Machine-learning estimates, not calculations

We ran ML-predicted r2SCAN+rVV10 on a sodium (110) coating on lanthanum gallate (010) (remark: this method failed a lab check: a work of adhesion's change between two substrates) and found that its work of separation W_sep is 2.25 J/m2.

When a film of F4̄3m cadmium sulfide (111)A on Fm3̄m lithium telluride (111) is calculated with ML-predicted r2SCAN+rVV10, the work of separation W_sep is 0.71 J/m2.

When a film of Fm3̄m barium selenide (100) on P4₂/mnm nickel fluoride (100) is calculated with ML-predicted r2SCAN+rVV10, the work of separation W_sep is 0.7 J/m2.

We ran ML-predicted r2SCAN+rVV10 on a film of Pm3̄m FeNi₃ (111) on P6₃/mmc cobalt (0001) and found that its work of separation W_sep is 5.23 J/m2.

We ran ML-predicted r2SCAN+rVV10 on a film of I4₁md tantalum arsenide (001) on P3̄m1 CaMg₂Bi₂ (0001) (remark: this method failed a lab check: work of separation) and found that its work of separation W_sep is 1.92 J/m2.

When a film of P6₃/mmc AuSn (101̄0) on Pm3̄m LaMg (100) is calculated with ML-predicted r2SCAN+rVV10, the work of separation W_sep is 2.48 J/m2.

We ran ML-predicted r2SCAN+rVV10 on P6222 TaGe2(0001) on Pm-3m TiRu(110) and found that its work of separation W_sep is 4.11 J/m2.

When a film of Fm3̄m strontium selenide (100) on R3̄c gallium oxide (101̄1) is calculated with ML-predicted r2SCAN+rVV10, the work of separation W_sep is 1.43 J/m2.

We ran ML-predicted r2SCAN+rVV10 on a film of Fm3̄m hafnium dodecaboride (111) on P6̄m2 tungsten mononitride (0001) and found that its work of separation W_sep is 6.99 J/m2.

We ran ML-predicted r2SCAN+rVV10 on Fm-3m Ir(111) on P63/mmc Nb2GaC(0001) and found that its work of separation W_sep is 6.22 J/m2.

When I4/mmm Pa(110) on P-43m Cu3NbSe4(110) is calculated with ML-predicted r2SCAN+rVV10 (remark: this method failed a lab check: work of separation), the work of separation W_sep is 2.04 J/m2.

We ran ML-predicted r2SCAN+rVV10 on a film of Pm3̄m ruthenium aluminide (100) on Pm3̄m strontium zirconate (100) (remark: this method failed a lab check: work of separation) and found that its work of separation W_sep is 2.92 J/m2.

We ran ML-predicted r2SCAN+rVV10 on a zirconium (0001) coating on molybdenum disilicide (101) (remark: this method has passed no lab check, and failed one on pairs that react) and found that its work of separation W_sep is 4.16 J/m2.

When a film of Fd3̄m lutetium stannate (110) on Fm3̄m lithium selenide (111) is calculated with ML-predicted r2SCAN+rVV10, the work of separation W_sep is 0.94 J/m2.

We ran ML-predicted r2SCAN+rVV10 on a film of Fm3̄m Co₂FeAl (110) on Im3̄m niobium (100) and found that its work of separation W_sep is 4.06 J/m2.

We ran ML-predicted r2SCAN+rVV10 on a film of Fm3̄m copper (110) on F4̄3m gallium phosphide (111)B (remark: this method failed a lab check: work of separation) and found that its work of separation W_sep is 2.34 J/m2.

We ran ML-predicted r2SCAN+rVV10 on a film of F4̄3m gallium arsenide (100) on I4₁/a strontium tungstate (001) and found that its work of separation W_sep is 0.8 J/m2.

When a film of Cmc2₁ potassium triselenide (110) on R3̄ scandium chloride (0001) is calculated with ML-predicted r2SCAN+rVV10, the work of separation W_sep is 0.17 J/m2.

When a film of P4/mmm titanium aluminide (001) on P6/mmm CoSn (101̄0) is calculated with ML-predicted r2SCAN+rVV10, the work of separation W_sep is 3.84 J/m2.

When a film of P6₃/mmc chromium aluminum carbide (0001) on Imma BaAg₂ (011) is calculated with ML-predicted r2SCAN+rVV10, the work of separation W_sep is 2.13 J/m2.

When a rhodium (001) coating on diamond-structured carbon (110) is calculated with ML-predicted r2SCAN+rVV10 (remark: this method failed its lab check), the work of separation W_sep is 5.17 J/m2.

We ran ML-predicted r2SCAN+rVV10 on a film of P6₃/mmc niobium gallium carbide (0001) on F4̄3m beryllium telluride (110) (remark: this method failed a lab check: work of separation) and found that its work of separation W_sep is 2.26 J/m2.

We ran ML-predicted r2SCAN+rVV10 on a film of Fm3̄m lithium bromide (100) on I4/mcm Ba₃TiS₅ (001) and found that its work of separation W_sep is 0.37 J/m2.

When a film of P4/mbm Ta₃B₂ (111) on P3̄m1 dititanium oxide (011̄1) is calculated with ML-predicted r2SCAN+rVV10, the work of separation W_sep is 4.44 J/m2.

We ran ML-predicted r2SCAN+rVV10 on P6/mmm VB2(10-11) on Pmc21 ScAlN2(100) [wurtzite (11-20)] (remark: this method failed a lab check: work of separation) and found that its work of separation W_sep is 1.82 J/m2.

We ran ML-predicted r2SCAN+rVV10 on a film of Cmcm zirconium monosilicide (001) on Pbcn ditungsten carbide (010) and found that its work of separation W_sep is 4.34 J/m2.

When a film of Fm3̄m aluminum (111) on C2/m cobalt monogermanide (001) is calculated with ML-predicted r2SCAN+rVV10, the work of separation W_sep is 3.44 J/m2.

When a film of Pm3̄m ZrRu (100) on P2₁/m zirconium tritelluride (001) is calculated with ML-predicted r2SCAN+rVV10, the work of separation W_sep is 2.68 J/m2.

When Pm-3m Pd3Sn(111) on Pm-3m TiIr3(111) is calculated with ML-predicted r2SCAN+rVV10, the work of separation W_sep is 4.22 J/m2.

When a vanadium (110) coating on niobium monoboride (010) is calculated with ML-predicted r2SCAN+rVV10 (remark: this method has passed no lab check, and failed one on pairs that react), the work of separation W_sep is 4.7 J/m2.

When I4/m Nb21S8(100) on Cmcm FeAl6(100) is calculated with ML-predicted r2SCAN+rVV10, the work of separation W_sep is 2.66 J/m2.

We ran ML-predicted r2SCAN+rVV10 on a Pt₃Sn (111) coating on lanthanum scandate (010) (remark: this method failed a lab check: a work of adhesion's change between two substrates) and found that its work of separation W_sep is 1.49 J/m2.